Machine-learning estimates, not calculations

Compound; Method; Remark; W_sep [J m⁻²]
Nb5Te4(100)/SrF2(111) stack; ML-estimated r2SCAN+rVV10; this method failed a lab check: work of separation; 0.16
Fm-3m NaF(100) on F-43m BeSe(100); ML-estimated r2SCAN+rVV10; -; 0.7
Sr2Ge(001)/LaBO3(100) stack; ML-estimated r2SCAN+rVV10; -; 1.36
P42/mnm MoO2(101) on P63/mmc Ru(0001); ML-estimated r2SCAN+rVV10; -; 3.04
LaYO3(001)/KHoS2(10-14) stack; ML-estimated r2SCAN+rVV10; -; 1.05
PbS(100)/cubic CuI(100) stack; ML-estimated r2SCAN+rVV10; -; 0.49
Ta4N5(001)/Mo2N(001) stack; ML-estimated r2SCAN+rVV10; -; 2.66
P-6m2 WC(10-11) on Pm-3m NbIr3(110); ML-estimated r2SCAN+rVV10; -; 5.6
Ti2GaN(0001)/Ni2In3(01-11) stack; ML-estimated r2SCAN+rVV10; -; 3.28
R-3c Ga2O3(01-12) on R-3m NaHF2(11-20); ML-estimated r2SCAN+rVV10; -; 0.94
monoclinic MoO2(100)/MoC(11-20) stack; ML-estimated r2SCAN+rVV10; -; 2.98
Fm-3m TiC(100) on Pnnm CaCl2(110); ML-estimated r2SCAN+rVV10; this method failed a lab check: work of separation; 0.31
Ti2AlC(0001)/Ti5Al2C3(0001) stack; ML-estimated r2SCAN+rVV10; -; 4.66
C2/m TaTe2(20-1) on Fm-3m PtIn2(110); ML-estimated r2SCAN+rVV10; -; 0.84
IrO2(110)/NiSb2(010) stack; ML-estimated r2SCAN+rVV10; -; 1.85
TaRu(111)/TiSi2(021) [Cmcm] stack; ML-estimated r2SCAN+rVV10; -; 4.28
W2C(101)/Pt3Te4(0001) stack; ML-estimated r2SCAN+rVV10; -; 2.27
W5Si3(101)/PtF4(010) stack; ML-estimated r2SCAN+rVV10; this method failed a lab check: work of separation; 4.52
W2C(010)/CaAl4O7(100) stack; ML-estimated r2SCAN+rVV10; this method failed a lab check: work of separation; 1.69
body-centered cubic W(111)/Cr2O3(0001) stack; ML-estimated r2SCAN+rVV10; this method failed a lab check: work of separation; 3.26
HoTl(100)/TiGe2(010) stack; ML-estimated r2SCAN+rVV10; -; 2.82
ZrB2(10-11)/RhSi(100) stack; ML-estimated r2SCAN+rVV10; -; 3.6
Pd7Se2(001)/Bi2Al4O9(010) stack; ML-estimated r2SCAN+rVV10; this method failed a lab check: work of separation; 0.62
LuS(100)/BaMoO3(100) stack; ML-estimated r2SCAN+rVV10; -; 2.09
Hf3Te2(001)/ScNbO4(110) stack; ML-estimated r2SCAN+rVV10; this method failed a lab check: work of separation; 0.3
Pm-3m ErMg(110) on Fm-3m DyH2(111); ML-estimated r2SCAN+rVV10; -; 1.58
CuAu3(100)/Pd20Te7(11-20) stack; ML-estimated r2SCAN+rVV10; -; 2.47
V2AlC(0001)/GaAsO4(0001) stack; ML-estimated r2SCAN+rVV10; this method failed a lab check: work of separation; 3.53
Mo5Ge3(101)/trigonal SiO2(10-10) stack; ML-estimated r2SCAN+rVV10; this method failed a lab check: work of separation; 2.66
LiNbO2(0001)/SnS2(0001) stack; ML-estimated r2SCAN+rVV10; -; 0.91
TiGe2(001)/InGaAs2(001) [zincblende (100)] stack; ML-estimated r2SCAN+rVV10; this method failed a lab check: work of separation; 1.37
R-3 Ba2BiSbO6(11-20) on Fddd SrN6(011); ML-estimated r2SCAN+rVV10; -; 0.56